Estimated by a model fitted to DFT

According to surrogate HSE06, a nearest-neighbor pair of a platinum atom occupying a silicon site and phosphorus replacing a carbon atom in 4H-SiC has a binding energy, neutral complex from neutral partners of 2.77 eV.

At the ML-HSE06 level, B on Si's site next to Na on Si's site in HfSiO4 (space group I41/amd) shows a neutral complex dissociation energy of 1.7 eV.

At the surrogate HSE06 level, N substituting for Si next to a Co_i interstitial in diamond cubic Si (space group Fd-3m) shows a complex binding energy, N_Si(-1) + Co_i(+1) → N_Si–Co_i(0) of 1.57 eV.

According to surrogate HSE06, a complex of a Ni_La substitution and a Sb_La substitution in rhombohedral LaAlO3 has a fixed-charge binding energy for Ni_La(-1) + Sb_La(+2) → Ni_La–Sb_La(+1) of 0.64 eV.

According to estimated HSE06, a nearest-neighbor pair of substitutional Mg on the Ga sublattice and Cl at a N site in wurtzite GaN (space group P63mc) has a binding energy with pair and constituents neutral of 4.14 eV.

According to ML-estimated HSE06, the La_In-Zr_In complex in bixbyite In2O3 (space group Ia-3) has a binding energy for E_F pinned at the host's own trapped hole's level of -0.11 eV.

At the ML-predicted HSE06 level, the 1NN complex of the Fe_i defect with the Te-on-O substitution in α-quartz SiO2 shows an energy released by the reaction Te_O(0) + Fe_i(0) → Te_O–Fe_i(0) of 0.76 eV.

According to estimated HSE06, the Cd_Al-F_O complex in θ-Al2O3 (space group C2/m) has a binding energy of the -2 complex of 0.85 eV.

According to ML-estimated HSE06, a nearest-neighbor pair of a W atom occupying a Zr site and Si substituting for Zr in monoclinic ZrO2 has a Fermi-level-dependent binding energy at the host's own trapped hole's level of 0.26 eV.

At the ML-HSE06 level, arsenic on the zinc site next to a Ga_Zn substitution in zincite (ZnO) shows a binding energy for As_Zn(+3) + Ga_Zn(+1) → As_Zn–Ga_Zn(+4) of -1.4 eV.

At the ML-estimated HSE06 level, the Nb_Hf-Ta_Hf complex in polar orthorhombic HfO2 shows a binding energy (positive if they attract) (Nb_Hf(-2) + Ta_Hf(-4) → Nb_Hf–Ta_Hf(-6)) of -0.38 eV.

According to estimated HSE06, a single S atom replacing N immediately neighbouring the In_B substitutional defect in zinc-blende BN has a binding energy, neutral complex from neutral partners of -0.39 eV.

At the estimated DFT-HSE06 level, an O atom occupying a N lattice site adjacent to the vanadium interstitial in β-Si₃N₄ shows a pair binding energy (positive means attraction) for (O_N–vanadiumᵢ) (q = +3) from O_N (q = +1) + vanadiumᵢ (q = +2) of -1.59 eV.

At the estimated HSE06 level, the first-neighbour pair formed by Ca occupying one Ge site and Ti substituting for Ge in alpha-quartz GeO2 shows a binding energy for E_F pinned at mid-gap of 0.34 eV.

At the ML-predicted HSE06 level, the 1NN complex of Na occupying one Mg site with a single P atom replacing O in rock-salt MgO shows an equilibrium binding energy at the conduction band's bottom of -0.5 eV.

According to ML-estimated HSE06, a complex of substitutional Ni on the Zr sublattice and Sn in place of one Zr atom in ZrSiO4 (space group I41/amd) has a binding energy of the +1 complex of 0.08 eV.

At the ML-estimated HSE06 level, substitutional P on the Sr sublattice beside Fe on the Sr site in tetragonal SrTiO3 shows an energy lowering upon pairing, Fe_Sr(-1) + P_Sr(-1) → Fe_Sr–P_Sr(-2) of 0.28 eV.

According to estimated HSE06, the nearest-neighbour pair of one H atom in an interstitial position and Ge occupying one Ti site in rutile TiO2 has a neutral complex dissociation energy of -0.01 eV.

At the ML-predicted HSE06 level, one N atom in an interstitial position with F at an interstitial site as its nearest neighbour in wurtzite BeO (space group P63mc) shows a binding energy (positive if they attract) (F_i(-3) + N_i(-3) → F_i–N_i(-6)) of -0.87 eV.

At the ML-predicted HSE06 level, substitutional selenium on the oxygen sublattice paired with a N_i interstitial in bixbyite Sc2O3 shows a neutral complex dissociation energy of 0.29 eV.

At the estimated HSE06 level, the 1NN complex of an extra O atom between lattice sites with the Sc-on-Zn substitution in zinc-blende ZnS shows a binding energy of the neutral pair of 0.76 eV.

At the ML-estimated HSE06 level, Fe on Zr's site next to interstitial Li in Hf0.5Zr0.5O2 in hafnia's polar orthorhombic form, with Hf and Zr in alternate (001) planes shows a complex binding energy, Fe_Zr(-3) + Li_i(+1) → Fe_Zr–Li_i(-2) of 1.16 eV.

According to ML-estimated HSE06, arsenic on the phosphorus site next to a F_P substitution in zinc-blende InP (space group F-43m) has a neutral complex dissociation energy of 0.4 eV.

At the ML-HSE06 level, the 1NN complex of substitutional Fe on the Y site with substitutional Hf on the Y site in cubic Y2O3 (space group Ia-3) shows a binding energy in the neutral charge state of 2.51 eV.